compound; symmetry; method; result
In4 S3; P43212; ML-HSE06 with spin-orbit coupling where it matters, averaged at 300 K, over all directions; mean hole mass in HSE06 0.50 mₑ
H5 Mg3 O15 P5 Sr2; R-3; ML-r²SCAN; hole mass 7.4 m_e
RbSrAs3; C2/m; ML-r2SCAN+rVV10; hole mass 1.71 m_e
Al8 Mn3 N14 P3; I-42m; ML-r²SCAN; hole mass 4.2 m_e
Cd4 F14 Zn3; P-62m; ML-r²SCAN; hole mass 9.3 m_e
Sn1 Te4 Th1 Tl2; P2/m; ML-r2SCAN+rVV10, without spin-orbit coupling, averaged at 300 K, over all directions; mean hole mass 0.290 mₑ
K2 O4 W1; C2/m; ML-r²SCAN; hole mass 5.0 m_e
C5H13NO; P21; ML-r2SCAN+rVV10; hole mass 8.9 m_e
O45 P10 Sb6 Tl10 V4; P-1; ML-r²SCAN; hole mass 30.6 m_e
Hf2TeO6; I4/mmm; ML-r2SCAN+rVV10; hole mass 1.10 m_e
SrLa2O4; Cmce; ML-HSE06 with spin-orbit coupling where it matters, averaged at 300 K, over all directions; mean hole mass in HSE06 2.54 mₑ
Bi3 Ca1 O8 Sc1 Sr1; Imm2; ML-r²SCAN; hole mass 1.14 m_e
Cl9 Mn2 Sr1 Tl3; P-3m1; ML-r2SCAN+U+rVV10; hole mass 6.1 m_e
Cl4 Nb1 O1 Tl1; Pbca; ML-r2SCAN+rVV10, averaged at 300 K; mean hole mass 1.71 mₑ
Ge2 Se5; C2/c; ML-HSE06 with spin-orbit coupling where it matters, averaged at 300 K, over all directions; mean hole mass in HSE06 1.55 mₑ
K2FrZrOF5; I4mm; ML-r²SCAN; hole mass 4.0 m_e